Approximate values from a learned model for materials that may not exist.

Task: estimate the ML-r2SCAN+rVV10 with HSE06 band edges result for a copper(110) contact on barium iodide (001), lattice match 3 (remark: this method failed a lab check).
Answer: Schottky barrier height for electrons 1.34 eV

Q: What does ML-r2SCAN+rVV10 with HSE06 band edges give for a vanadium aluminum carbide (0001) contact on platinum dioxide (110) (remark: this method failed a lab check)?
A: The Schottky barrier height for electrons is 1.01 eV.

Task: estimate the ML-r2SCAN+rVV10 with HSE06 band edges result for a Pd2B(101) contact on copper aluminum diselenide (110) (remark: this method failed a lab check).
Answer: Schottky barrier height for electrons 1.32 eV

Q: What does ML-r2SCAN+rVV10 with HSE06 band edges give for a silver(100) contact on copper gallium telluride (110) (remark: this method failed a lab check)?
A: The Schottky barrier height for electrons is 0.79 eV.

Task: estimate the ML-r2SCAN+rVV10 with HSE06 band edges result for an yttrium dihydride (111) contact on lead iodide (0001) [4H polytype] (remark: this method failed a lab check).
Answer: Schottky barrier height for electrons -0.55 eV

Q: What does ML-r2SCAN+rVV10 with HSE06 band edges give for a MnIr(112) contact on indium arsenide (110), lattice match 2 (remark: this method failed a lab check)?
A: The Schottky barrier height for electrons is -0.38 eV.

Task: estimate the ML-r2SCAN+rVV10 with HSE06 band edges result for Ccce AuSn4(001) on R-3c IrF3(0001) (remark: this method failed a lab check).
Answer: Schottky barrier height for electrons 2.00 eV

Task: estimate the ML-r2SCAN+rVV10 with HSE06 band edges result for P63/mmc Os(10-11) on P-43m Cu3TaSe4(100) (remark: this method failed a lab check).
Answer: Schottky barrier height for electrons 1.19 eV

Q: What does ML-r2SCAN+rVV10 with HSE06 band edges give for a triiron silicide (111) contact on rhombohedral gallium oxide (01-12) (remark: this method failed a lab check)?
A: The Schottky barrier height for electrons is 0.97 eV.

Q: What does ML-r2SCAN+rVV10 with HSE06 band edges give for an YIr2(111) contact on hexagonal molybdenum ditelluride (0001) (remark: this method failed a lab check)?
A: The Schottky barrier height for electrons is 0.36 eV.

Task: estimate the ML-r2SCAN+rVV10 with HSE06 band edges result for a ditungsten carbide (101) contact on zinc telluride (110) (remark: this method failed a lab check).
Answer: Schottky barrier height for electrons 0.98 eV

Task: estimate the ML-r2SCAN+rVV10 with HSE06 band edges result for a chromium aluminum carbide (0001) contact on AlGaN2(110) [wurtzite (10-10)], lattice match 2 (remark: this method failed a lab check).
Answer: Schottky barrier height for electrons 1.83 eV

Task: estimate the ML-r2SCAN+rVV10 with HSE06 band edges result for Cmc21 MoP2(111) on F-43m BAs(111)B (remark: this method failed a lab check).
Answer: Schottky barrier height for electrons 1.35 eV

Task: estimate the ML-r2SCAN+rVV10 with HSE06 band edges result for a PtSn(10-10) contact on cobalt chromite (100) (remark: this method failed a lab check).
Answer: Schottky barrier height for electrons 1.82 eV

Q: What does ML-r2SCAN+rVV10 with HSE06 band edges give for a MgAg(110) contact on hexagonal silicon nitride (10-10) (remark: this method failed a lab check)?
A: The Schottky barrier height for electrons is 3.57 eV.

Q: What does ML-r2SCAN+rVV10 with HSE06 band edges give for P-3m1 Ni2In3(01-11) on F-43m GaSb(100) (remark: this method failed a lab check)?
A: The Schottky barrier height for electrons is 0.56 eV.

Q: What does ML-r2SCAN+rVV10 with HSE06 band edges give for a HoRh(110) contact on cubic cadmium sulfide (110) (remark: this method failed a lab check; 4f levels left out)?
A: The Schottky barrier height for electrons is -0.15 eV.

Task: estimate the ML-r2SCAN+rVV10 with HSE06 band edges result for a NdGa2(10-11) contact on thallium antimony telluride (0001) (remark: this method failed a lab check; 4f levels left out).
Answer: Schottky barrier height for electrons -0.23 eV

Q: What does ML-r2SCAN+rVV10 with HSE06 band edges give for a silver(111) contact on bismuth orthosilicate (100), lattice match 3 (remark: this method failed a lab check)?
A: The Schottky barrier height for electrons is 1.97 eV.

Q: What does ML-r2SCAN+rVV10 with HSE06 band edges give for Fm-3m Co(111) on P-3m1 ZrSe2(0001) (remark: this method failed a lab check)?
A: The Schottky barrier height for electrons is 0.13 eV.

Task: estimate the ML-r2SCAN+rVV10 with HSE06 band edges result for a titanium carbide (100) contact on tellurium(10-10) (remark: this method failed a lab check).
Answer: Schottky barrier height for electrons 0.38 eV

Task: estimate the ML-r2SCAN+rVV10 with HSE06 band edges result for Fm-3m Ag(111) on Fddd SrN6(001) (remark: this method failed a lab check).
Answer: Schottky barrier height for electrons 1.75 eV

Task: estimate the ML-r2SCAN+rVV10 with HSE06 band edges result for a scandium monosilicide (010) contact on hafnium silicate (101) (remark: this method failed a lab check).
Answer: Schottky barrier height for electrons 2.36 eV

Task: estimate the ML-r2SCAN+rVV10 with HSE06 band edges result for a Pd4Se(100) contact on zinc phosphide (100), lattice match 2 (remark: this method failed a lab check).
Answer: Schottky barrier height for electrons 0.86 eV

Task: estimate the ML-r2SCAN+rVV10 with HSE06 band edges result for a cobalt disilicide (110) contact on sodium sulfide (111) (remark: this method failed a lab check).
Answer: Schottky barrier height for electrons 2.65 eV

Q: What does ML-r2SCAN+rVV10 with HSE06 band edges give for a dicobalt boride (101) contact on SrSi6N8(010) (remark: this method failed a lab check)?
A: The Schottky barrier height for electrons is 2.52 eV.

Q: What does ML-r2SCAN+rVV10 with HSE06 band edges give for P63/mmc TiSe(10-10) on P-3m1 CaMg2As2(10-11) (remark: this method failed a lab check)?
A: The Schottky barrier height for electrons is 1.37 eV.

Task: estimate the ML-r2SCAN+rVV10 with HSE06 band edges result for a gold(111) contact on nickel fluoride (100) (remark: this method failed a lab check).
Answer: Schottky barrier height for electrons 2.36 eV

Q: What does ML-r2SCAN+rVV10 with HSE06 band edges give for a NbPd3(001) contact on strontium sulfide (100) (remark: this method failed a lab check)?
A: The Schottky barrier height for electrons is 0.49 eV.

Task: estimate the ML-r2SCAN+rVV10 with HSE06 band edges result for a chromium(110) contact on cubic nickel(II) sulfide (100), lattice match 2 (remark: this method failed a lab check).
Answer: Schottky barrier height for electrons 0.63 eV

Q: What does ML-r2SCAN+rVV10 with HSE06 band edges give for a Cu3Al(100) contact on Zr3GeO8(001), lattice match 2 (remark: this method failed a lab check)?
A: The Schottky barrier height for electrons is 1.33 eV.

Task: estimate the ML-r2SCAN+rVV10 with HSE06 band edges result for Im-3m Ta(100) on P4/nmm BaHI(001) (remark: this method failed a lab check).
Answer: Schottky barrier height for electrons 0.64 eV